# A fitted model's guesses for real and hypothetical materials

CaFe2O4-type BaLa2O4, evaluated at temperature T = 300 K | ML-r2SCAN+U | isotope-pure lattice thermal conductivity (LTC) 2.06 W/(m K)
orthorhombic KGa2CuPdS8 [Imm2, No. 44], evaluated at temperature T = 300 K | ML-r²SCAN | isotope-pure lattice thermal conductivity (LTC) 0.75 W/(m K)